All values below are estimates from a machine-learned model of what the named method would give, not calculations or measurements. Some random noise has been added.

Estimated HSE06 hybrid DFT puts the association energy (neutral pair from neutral constituents, > 0 is attractive) for a nearest-neighbor Nb_i–S_i pair in rutile (TiO2) at about 1.8 eV.
The estimated HSE06 hybrid DFT prediction for the E_bind (energy cost of separating the pair) for neutral pair from neutral constituents of the chlorine-hafnium pair (Cl_i–Hf_Ge) in α-quartz germanium dioxide is 1.4 eV.
Density functional theory with estimated HSE06 hybrid DFT puts the binding energy (positive if they attract) (between neutral defects) for the Hf–Sc complex (Hfᵢ–Scᵢ) in h-boron nitride (P6₃/mmc) at 2.22 eV.
The estimated HSE06 hybrid DFT functional places the E_bind (neutral pair from neutral constituents, positive = bound) for the As–N complex (As(O)–N(O)) in ferroelectric orthorhombic HfO2 at 1.46 eV.
Question: For a defect pair of a Se substitutional on Sb and a Mn substitutional on Ga in zinc-blende gallium antimonide, what is the binding energy for neutral defects (energy cost of separating the pair) in estimated HSE06 hybrid DFT? Answer: 1.0 eV.
Estimated HSE06 hybrid DFT predicts the binding energy of the complex (neutral pair from neutral constituents, positive = bound) for sodium substituting for gallium complexed with palladium substituting for gallium in wurtzite gallium nitride (P6₃mc) to be 0.84 eV.
For a system consisting of the nearest-neighbour pair of one chlorine atom in place of a host Se atom and antimony on the Se sublattice in 1L-WSe$_2$, the estimated HSE06 hybrid DFT pairing energy (isolated neutral defects minus neutral pair, positive if bound) is about 1.5 eV.
Q: What is the estimated HSE06 hybrid DFT binding energy (positive if they attract) (between neutral defects) for the S_O-Sc_Ga complex in monoclinic indium gallium zinc oxide (InGaZnO₄) (P2/m, no. 10, chemically ordered alloy)? A: about 0.37 eV.
We consider the Ru_i–Ru_Be center in bromellite (BeO), for which the estimated HSE06 hybrid DFT Eb for neutral defects (positive means attraction) is 1.12 eV.
Note that the estimated HSE06 hybrid DFT binding energy (positive if they attract) (between neutral defects) for a Mg dopant on a Ga site complexed with a Se dopant on an As site (Mg_{Ga}–Se_{As}) in GaAs is about 2.03 eV.
Going by estimated HSE06 hybrid DFT, the association energy (positive = bound) for neutral pair from neutral constituents for vanadium on Al's site next to interstitial O in α-Al2O3 (R-3c) should be 5.5 eV.
The estimated HSE06 hybrid DFT functional places the binding energy for neutral pair from neutral constituents (positive means attraction) for a pair made of Ru on the Hf site and an Ag interstitial defect (Ru_Hf–Ag_i) in HfO2 (Pca2_1, no. 29) at 5.28 eV.
Our estimated HSE06 hybrid DFT estimate of the binding energy Eb for neutral pair from neutral constituents (positive if bound) for the boron-nickel pair (B_Al–Niᵢ) in AlAs (aluminium arsenide) is about 0.50 eV.
For a H–O defect pair (H_O–O_i) in tetragonal TiSrO3, we find the estimated HSE06 hybrid DFT binding energy Eb (positive if bound) for neutral pair from neutral constituents to be 3.4 eV.
For a system consisting of a Mo–vacancy defect pair (Mo$_\text{i}$–Vac$_\text{Be}$) in wurtzite beryllia, the estimated HSE06 hybrid DFT binding energy (positive if they attract) (between neutral defects) is 12.9 eV.
The binding energy (neutral pair from neutral constituents, energy released on pairing) obtained with estimated HSE06 hybrid DFT for the silver–sulfur complex (AgZr–SO) in monoclinic ZrO2 is 1.95 eV.
Estimated pair binding energy (energy of the isolated neutral defects minus that of the neutral pair) for platinum on the Mo sublattice and the carbon-on-Se substitution on neighbouring sites in 1L-MoSe$_2$ (estimated HSE06 hybrid DFT): 0.7 eV.
Within the estimated HSE06 hybrid DFT approximation, the binding energy (positive if they attract) (between neutral defects) for a complex of a La-for-Al substitution and an Ag-for-Al substitution in zinc-blende aluminum arsenide (F-43m) takes the value 0.28 eV.
